A fitted model's guesses for materials that may not exist:

YInS₂ in No. 166 | ML-r²SCAN+rVV10 (remark: without LO-TO splitting) | highest-frequency Γ mode without LO–TO splitting: 283 cm⁻¹
Na₂N₂O₃·H₂O in No. 57 | ML-DFT-r2SCAN (remark: without LO-TO splitting) | highest-frequency Γ mode without LO–TO splitting: 3416 cm⁻¹
aleksite (PbBi₂Te₂S₂) | ML-r²SCAN+rVV10 (remark: without LO-TO splitting) | highest-frequency Γ mode without LO–TO splitting: 219 cm⁻¹
MgMn2Sb2 in P-3m1 | ML-r²SCAN+rVV10 (remark: without LO-TO splitting) | highest-frequency Γ mode without LO–TO splitting: 222 cm⁻¹
MgS₂O₇ in No. 2 | ML-DFT-r2SCAN (remark: without LO-TO splitting) | highest-frequency Γ mode without LO–TO splitting: 1368 cm⁻¹
Cu3Lu2O6 in I4/mmm | ML-r²SCANh (remark: without LO-TO splitting) | highest-frequency Γ mode without LO–TO splitting: 643 cm⁻¹
CaAl in Pm-3m | ML-DFT-r2SCAN (remark: without LO-TO splitting) | highest-frequency Γ mode without LO–TO splitting: 221 cm⁻¹
SrAl₂O₄ in No. 19 | ML-DFT-r2SCAN (remark: without LO-TO splitting) | highest-frequency Γ mode without LO–TO splitting: 926 cm⁻¹
MgFeSnF₆ in No. 5 | ML-r²SCAN+U (remark: without LO-TO splitting) | highest-frequency Γ mode without LO–TO splitting: 463 cm⁻¹
BaPd₂ in No. 227 | ML-DFT-r2SCAN (remark: without LO-TO splitting) | highest-frequency Γ mode without LO–TO splitting: 176 cm⁻¹
K₆Li₆H₈RuPt₃ in No. 225 | ML-DFT-r2SCAN (remark: without LO-TO splitting) | highest-frequency Γ mode without LO–TO splitting: 1545 cm⁻¹
Sr₃Cr₂O₅ in No. 71 | ML-DFT-r2SCAN (remark: without LO-TO splitting) | highest-frequency Γ mode without LO–TO splitting: 592 cm⁻¹
Li₁₅Ni₉Ti₈Ge₄O₃₆ in No. 2 | ML-r²SCAN+U (remark: without LO-TO splitting) | highest-frequency Γ mode without LO–TO splitting: 746 cm⁻¹
MnV₂O₆ in No. 58 | ML-DFT-r2SCAN (remark: without LO-TO splitting) | highest-frequency Γ mode without LO–TO splitting: 835 cm⁻¹
Cs₂BeRuS₄ in No. 12 | ML-r²SCAN+rVV10 (remark: without LO-TO splitting) | highest-frequency Γ mode without LO–TO splitting: 584 cm⁻¹
FrCuZrS₃ in No. 63 | ML-DFT-r2SCAN (remark: without LO-TO splitting) | highest-frequency Γ mode without LO–TO splitting: 330 cm⁻¹
Sc₃InCu₆O₁₂ in No. 157 | ML-DFT-r2SCAN (remark: without LO-TO splitting) | highest-frequency Γ mode without LO–TO splitting: 660 cm⁻¹
Ag₂BaSiTe₄ in No. 121 | ML-r²SCAN+rVV10 (remark: without LO-TO splitting) | highest-frequency Γ mode without LO–TO splitting: 338 cm⁻¹
CdGa₂Se₄ in No. 82 | ML-DFT-r2SCAN (remark: without LO-TO splitting) | highest-frequency Γ mode without LO–TO splitting: 252 cm⁻¹
CrVPO₆ in No. 102 | ML-r²SCAN+U (remark: without LO-TO splitting) | highest-frequency Γ mode without LO–TO splitting: 908 cm⁻¹
LuFe₆Co₄Si₂ in No. 71 | ML-DFT-r2SCAN (remark: without LO-TO splitting) | highest-frequency Γ mode without LO–TO splitting: 410 cm⁻¹
MgHC₂O₃ in No. 14 | ML-DFT-r2SCAN (remark: without LO-TO splitting) | highest-frequency Γ mode without LO–TO splitting: 3262 cm⁻¹
Rb₆TmCdAg₃Cl₁₄ in No. 13 | ML-DFT-r2SCAN (remark: without LO-TO splitting) | highest-frequency Γ mode without LO–TO splitting: 273 cm⁻¹
Na₄WSe₄S in No. 7 | ML-r²SCAN+rVV10 (remark: without LO-TO splitting) | highest-frequency Γ mode without LO–TO splitting: 398 cm⁻¹